Neural-network predictions:

[ML-DFT (r2SCAN)] trigonal FeGeLaO5 [P31]: electronic part of the relative permittivity (εel) = 4.4
[ML-r2SCAN+U and HSE06] Sm3Ta4CrFe2O20 [P-1]: electronic part of the relative permittivity (εel) = 5.1
[ML-DFT (r2SCAN)] tetragonal K4BaNb5O15 [P4/mmm]: E_f = -2.9 eV per atom
[ML-DFT (r2SCAN)] amorphous Ca76B20Hf4 (remark: a learned potential made the glass; the modulus is about 15% above a fully relaxed glass's): Young's modulus = 20 GPa
[ML-DFT (r2SCAN)] orthorhombic Ge2O(BO3)2 [Cccm]: r2SCAN high-frequency relative permittivity = 2.5
[ML-r2SCAN+rVV10] monolayer SnS on Ni(100): rigid work of separation = 2.8 J m-2
[ML-PBEsol+SOC] La2Zn [Pnma]: room-temperature resistivity = 170 μΩ cm
[ML-DFT (r2SCAN)] cubic MgPdCuSn [F-43m]: E_f = -0.4 eV per atom
[ML-r2SCAN on a learned potential's paths] orthorhombic TiTaC [Pnma], C_i diffusion, path: the easiest: activation energy for migration = 1.8 eV
[ML-DFT (r2SCAN)] amorphous Te84Ni16 oxide (remark: a learned potential made the glass): low-frequency dielectric constant = 21
[ML-DFT (r2SCAN)] hexagonal BaYCd4 [P6/mmm]: plasma energy ħω_p = 3.7 eV
[ML-r2SCAN with HSE06 band edges] rhombohedral ZnSiO3 (zinc metasilicate) [R3c], Zn self-interstitial (remark: further charges may be stable): (0/1+) CTL above the VBM = 4.9 eV
[ML-DFT (r2SCAN)] YAlO3 [R-3c], neutral Al vacancy, Al-rich: E_form = 13.1 eV
[ML-DFT (r2SCAN)] (1 0 0)-oriented triclinic Ni2RhPt8 surface [P-1]: surface formation energy = 2.0 J m-2
[an ML model of a learned potential] a-Se0.63Sb0.19Te0.12Si0.06: density = 4.8 g cm⁻³
[ML-DFT (r2SCAN)] amorphous Ti73Te17Bi10 oxide (remark: a learned potential made the glass): low-frequency dielectric constant = 29
[ML-r2SCAN+U+rVV10] triclinic (VO)2(SeO4)2·H2O [P-1]: shear modulus G = 27 GPa
[ML-DD-RSH-CAM with spin-orbit coupling] hexagonal Sc2AlN3 [P63/mmc]: predicted bandgap = 2.1 eV
[ML-DFT (r2SCAN)] CuMnHfSe4 [Imma]: shear modulus G = 25 GPa
[ML-DFT (r2SCAN)] tetragonal Ga3GeAs2Pd18 [P-4]: shear modulus G = 48 GPa
[ML-r2SCAN with hybrid band edges] amorphous Ti0.8B0.2O1.38N0.35 on InGaAs2 (remark: a learned potential made the glass; this method failed a lab check): conduction band offset (Ti0.8B0.2O1.38N0.35 relative to InGaAs2) = 1.3 eV
[an ML model of a dielectric-dependent hybrid+SOC] β-AlGaO3/β-Al0.5In0.25Ga1.25O3 on β-Al1.25Ga0.75O3(−201) (remark: this method failed a lab check): VBO (β-AlGaO3 − β-Al0.5In0.25Ga1.25O3) = -0.4 eV
[ML-hybrid DFT (HSE06)] V2Sn2SbRuO12 [I4/mmm]: predicted bandgap = 1.9 eV
[ML-DFT (r2SCAN)] (1 0 3)-oriented tetragonal HoNi4Hg2As3P3 surface [P4/mmm]: surface formation energy = 0.7 J m-2
[ML-DFT (r2SCAN)] NbB on In2AsP(110): interface energy = 1.4 J m-2
[ML-r2SCAN+rVV10] K3W2Cl9 [P63/m], (21-31) surface: surface formation energy = 0.2 J m-2
[ML-r2SCAN with HSE06 band edges] La3Se4 in contact with SiGe(110) (remark: this method failed a lab check): n-type Schottky barrier height = 0.6 eV
[ML-DFT (r2SCAN)] hexagonal Re (rhenium) [P63/mmc], dilute Al solute: solution energy E_sol (elemental solute reference) = -0.2 eV
[ML-r2SCAN with HSE06's shift] a-Hf0.57Y0.32Al0.11O1.78 (remark: a learned potential made the glass; this method failed a lab check): predicted Eg (Tauc) = 5.6 eV
[ML-r2SCAN with HSE06 band edges] ZnAl6V4O20 [P-1], Cr on V's site (remark: further charges may be stable): (1−/0) CTL above the VBM = 3.4 eV
[ML-r2SCAN with hybrid band edges] amorphous Zr0.7La0.3O1.59N0.18 on GaN (remark: a learned potential made the glass; this method failed a lab check): conduction band offset (Zr0.7La0.3O1.59N0.18 relative to GaN) = 1.3 eV
[ML-r2SCAN+rVV10] (1 1 1)-oriented cubic Dy3ScS6 surface [Ia-3], from the bulk band edges (remark: 4f levels left out): ionisation energy = 6.2 eV